Approximate values from a learned model (not calculations):

According to ML-r2SCAN, ZnTiMo (Fm-3m, No. 225) has a Ranganathan–Ostoja-Starzewski anisotropy index of 0.78.
At the ML-r2SCAN level, Mo5Ge (P4/nmm, No. 129) shows a net spin moment of 0.000 μ_B/atom.
According to ML-r2SCAN, MgCdO2 (P63mc, No. 186) has a predicted smallest direct gap of 1.45 eV.
According to ML-r2SCAN, YAu2In2 (P4/nmm, No. 129) has a DOS at the Fermi level (SOC included) of 0.420 per eV per atom.
According to ML-r2SCAN, Ba2Sc3In4Ga (P-4m2) has an elastic stiffness constant C44 of 29.1 GPa.
At the ML-r²SCAN+SOC level, Tl4La3YS8 (R-3m, No. 166) shows a r2SCAN band gap with spin-orbit coupling of 1.99 eV.
According to ML-r2SCAN, Mg3ZrReSi4W7 (P-3, No. 147) has an ε2^inter(5 eV) of 12.6.
At the ML-r²SCAN+rVV10 level, Ba2Te4Rh3 (P-3, No. 147) shows a R_min at the reflectivity dip of 31.4 %.